strontium calcium lutetium oxide (SrCa3Lu6O13) (P-31c), (0001) surface plane | ML-r²SCAN | ionization potential 3.44 eV
Sb3NO6 (0 0 1) surface (I-4m2) | ML-r2SCAN+rVV10 | ionization potential 6.40 eV
ordered Cd0.25Zn0.75Te0.25Se0.75 (11-20) surface (R3m) | ML-r2SCAN+rVV10 | ionization potential 5.70 eV
BaSr2O3 (Immm), (112) surface | ML-r2SCAN+rVV10 | ionization potential 3.42 eV
MoP5O15 (1 0 0) surface (P21/m) | ML-r2SCAN+U+rVV10 | ionization potential 7.93 eV
KVO2(OH)2 (potassium dihydrogen orthovanadate) (P212121), (1 0 0) surface plane | ML-r²SCAN | ionization potential 6.51 eV
lead zinc sulfide (PbZn11S12) (C2), (1 1 0) surface plane | ML-r²SCAN | ionization potential 5.92 eV
Ta2NbO7F (0 0 1) surface (Cm) | ML-r²SCAN | ionization potential 8.13 eV